# Machine-learning estimates for known or invented materials (not simulated directly)

With ML-r2SCAN meta-GGA, we obtain for Nb$_{2}$Al$_{2}$Cu$_{4}$NiPt$_{2}$ [R3m] an interband ε2 (1 eV) of 35.2. Calculations on ZnIn$_{2}$SiAs$_{4}$ [I$\bar{4}$2m] (at 300 kelvin) with ML-r²SCAN+rVV10 yield a frequency below which heat is carried (50%) of 39.5 cm-1. Calculations on Li$_{2}$MgAs$_{2}$ [P4/mbm] with ML-r²SCAN+rVV10 yield a lowest plasma frequency of 1.44 eV. Calculations on the (110) surface of CuVO3 [C2/m] with ML-r2SCAN meta-GGA yield a tensile surface stress averaged over directions of 0.48 N/m. Calculations on Ra$_{3}$LaRhO$_{6}$ [R$\bar{3}$c] (at 300 kelvin) with ML-r2SCAN meta-GGA yield a tunnelling percent of conductivity of 7.1. Calculations on PrCuMn [P6$_{3}$/mmc] with ML-r2SCAN meta-GGA yield an interband ε2 (3 eV) of 10.4. Calculations on Mg$_{2}$GaSbN$_{4}$ [Pc] (at 300 kelvin) with ML-r2SCAN meta-GGA yield a lattice thermal conductivity in 100 nm grains of 16.4 W/(m K). Calculations on HfCo$_{2}$Si$_{2}$ [C2/c] with ML-r2SCAN meta-GGA yield a zero point energy of 48.1 meV/atom. Calculations on Cs$_{2}$BiF$_{5}$ [Pnma] with ML-r2SCAN meta-GGA yield a vibrational free energy (298 K) of -39 meV/atom. With ML-r2SCAN meta-GGA, we obtain for HfNi$_{12}$Zn$_{3}$ [P4/mmm] a longitudinal sound speed of 5.61 km/s. With ML-r2SCAN meta-GGA, we obtain for Ca$_{3}$Mg$_{4}$ [I4/mmm] an interband ε2 (2 eV) of 8.4. Calculations on the (010) surface of Rb3AsO4 [Pnma] (from the bulk band edges) with ML-r2SCAN meta-GGA yield an electron affinity of 0.30 eV.